# Approximate values from a learned model (not first-principles results)

formula, theory, remark, result
CdS0.6875Te0.3125/Hg0.1875Zn0.6875Mg0.125Se on InP(001), ML-HSE06 with spin–orbit coupling, this method failed a lab check, conduction band offset ΔE_c (positive if lower in CdS0.6875Te0.3125) 0.18 eV
"In0.75Al0.25As0.1875P0.8125/GaAs0.375Sb0.625 heterostructure, strained to In0.25Ga0.75As (110)", ML-HSE06 with spin–orbit coupling, this method failed a lab check, conduction band offset ΔE_c (positive if lower in In0.75Al0.25As0.1875P0.8125) 0.01 eV
GaAs0.75P0.0625Sb0.1875/In0.25Al0.375Ga0.375As on InP(001), ML-HSE06 with spin–orbit coupling, this method failed a lab check, conduction band offset ΔE_c (positive if lower in GaAs0.75P0.0625Sb0.1875) 0.18 eV
"Zn0.875Cd0.125Se/Ge heterostructure, strained to GaAs (001)", ML-HSE06 with spin–orbit coupling, this method failed a lab check, conduction band offset ΔE_c (positive if lower in Zn0.875Cd0.125Se) 0.02 eV
"In0.9375Ga0.0625As/In0.9375Al0.0625P0.625Sb0.375 heterostructure, strained to GaSb (110)", ML-HSE06 with spin–orbit coupling, this method failed a lab check, conduction band offset ΔE_c (positive if lower in In0.9375Ga0.0625As) 0.52 eV
Zn0.375Mg0.625S0.1875Te0.8125/Cd0.5625Mg0.4375S0.5Se0.5 on ZnTe(001), ML-HSE06 with spin–orbit coupling, this method failed a lab check, conduction band offset ΔE_c (positive if lower in Zn0.375Mg0.625S0.1875Te0.8125) -0.85 eV
"In0.9375Al0.0625As0.5625P0.4375/AlAs0.1875P0.25Sb0.5625 heterostructure, strained to GaAs (001)", ML-HSE06 with spin–orbit coupling, this method failed a lab check, conduction band offset ΔE_c (positive if lower in In0.9375Al0.0625As0.5625P0.4375) 0.35 eV
Al0.125Ga0.875As/Si0.4375Ge0.5625 on GaAs(001), ML-HSE06 with spin–orbit coupling, this method failed a lab check, conduction band offset ΔE_c (positive if lower in Al0.125Ga0.875As) -0.22 eV
Zn0.8125Mg0.1875Se0.4375Te0.5625/In0.25Ga0.75As0.1875Sb0.8125 on Hg0.6875Zn0.3125Se(001), ML-HSE06 with spin–orbit coupling, this method failed a lab check, conduction band offset ΔE_c (positive if lower in Zn0.8125Mg0.1875Se0.4375Te0.5625) -0.46 eV
AlP/Ge0.96875Sn0.03125 on GaP(110), ML-HSE06 with spin–orbit coupling, this method failed a lab check, conduction band offset ΔE_c (positive if lower in AlP) 0.09 eV
"In0.125Al0.6875Ga0.1875N/Al0.8125Ga0.1875N heterostructure, strained to ZnO (10−10)", ML-HSE06 with spin–orbit coupling, this method failed a lab check, conduction band offset ΔE_c (positive if lower in In0.125Al0.6875Ga0.1875N) 0.51 eV
"In0.125Ga0.875As/Al0.1875Ga0.8125As0.375Sb0.625 heterostructure, strained to InP (001)", ML-HSE06 with spin–orbit coupling, this method failed a lab check, conduction band offset ΔE_c (positive if lower in In0.125Ga0.875As) 0.59 eV
"In0.375Al0.625As0.8125P0.1875/In0.125Al0.875As0.4375Sb0.5625 heterostructure, strained to InP (001)", ML-HSE06 with spin–orbit coupling, this method failed a lab check, conduction band offset ΔE_c (positive if lower in In0.375Al0.625As0.8125P0.1875) 0.19 eV
"InAs0.75P0.25/InAs0.125P0.875 heterostructure, strained to InP (001)", ML-HSE06 with spin–orbit coupling, this method failed a lab check, conduction band offset ΔE_c (positive if lower in InAs0.75P0.25) 0.29 eV
GaAs0.75Sb0.25/In0.125Al0.875As0.25P0.75 on InP(001), ML-HSE06 with spin–orbit coupling, this method failed a lab check, conduction band offset ΔE_c (positive if lower in GaAs0.75Sb0.25) 0.14 eV
"Al0.9375Ga0.0625P/Ga0.5625Al0.4375Sb heterostructure, strained to GaAs (001)", ML-HSE06 with spin–orbit coupling, this method failed a lab check, conduction band offset ΔE_c (positive if lower in Al0.9375Ga0.0625P) 0.32 eV